K2SeBr4Cl2 (I4/mmm) was studied in ML-r2SCAN+rVV10, where its mean electron mass equals 0.41 m_e.

CsCaRhCl6 (P312) was studied in ML-r2SCAN+rVV10, where its mean electron mass equals 10.3 m_e.

ThHf2N4 (Pnma) was studied in ML-r2SCAN, without spin-orbit coupling, over all directions, where its mean electron mass equals 0.48 m_e.

ZnGeAsP (I212121) was studied in ML-r²SCAN, where its mean electron mass equals 0.252 m_e.

Mg2Si3Sn6Ge3O20 (P312) was studied in ML-r2SCAN+rVV10, where its mean electron mass equals 0.78 m_e.

Cs3NaCr2(CN)8·3H2O (C2/c) was studied in ML-r2SCAN+rVV10, where its mean electron mass equals 11.7 m_e.

Within ML-r²SCAN, Sr2MnSnS5 (Cmc21) is found to have a mean electron mass of 0.36 m_e.

Within ML-r²SCAN, Ca2PdO4 (Pbam) is found to have a mean electron mass of 1.49 m_e.

Within ML-r²SCAN, Ag3Sn2Ge3P6 (I-43m) is found to have a mean electron mass of 0.256 m_e.

Within ML-r²SCAN, K11Rb3Be6H2F24 (P1) is found to have a mean electron mass of 0.75 m_e.

Pb2CoTeO6 (P-1) was studied in ML-r2SCAN+U, where its mean electron mass equals 0.60 m_e.

Within ML-r2SCAN+rVV10, SrAu2Te2 (I41/amd) is found to have a mean electron mass of 0.31 m_e.